Predictions of a model fitted to DFT for materials that may not exist (not simulated directly)

Hg1 S2 Tm4 (Cmcm); ML-DFT-r2SCAN (remark: 4f levels left out); predicted E_gap 0.00 eV
C2 Ca26 P4 Re3 Ta1 (P-1), (1-11) slab; ML-DFT-r2SCAN; surface energy σ 0.58 J m⁻²
Ag1 Fe1 Rb1 Sc1 Te4 (P-1); ML-r2SCAN and r2SCAN+rVV10; ε(0) 15.0
Al1 O48 W12 Y11 (Cm); ML-r2SCAN+U; conduction-band effective mass 5.2 m_e
Cu3 S3 Sn1 (Pm-3n), (211) slab; an ML model of the study of adsorption in HSE06+D4 (starting from r2SCAN+rVV10's structures); H adsorption energy (HSE06+D4) -0.31 eV
1L-BiOBr supported on cobalt disilicide (110); ML-r2SCAN+rVV10; work of adhesion W_adh for rigid separation 0.29 J m⁻²
FNi7As2 (I4/mmm), (001) surface; ML-RPBE; E_ads(H) from RPBE -0.40 eV
Ag1 Pd2 Y3 (Cmmm); ML-DFT-HSE06; predicted E_gap 0.00 eV
BaHfU7N14 (C2/c), (100) surface; ML-r2SCAN+rVV10; valence band maximum below the vacuum level 2.14 eV
Cu1 Ga1 Nb1 Rh1 (F-43m), temperature: 300; ML-DFT-r2SCAN; direction-averaged phonon thermal conductivity of the isotopically pure crystal at 300 K from the Boltzmann transport equation with r2SCAN 4.1 W/m·K
Ba8Ac4O17 (Cm); ML-DFT-r2SCAN; heat of formation -2.85 eV atom⁻¹
Bi2ZnSe4 (Pnma); ML-DFT-HSE06; electronic part of the relative permittivity (εel) 11.0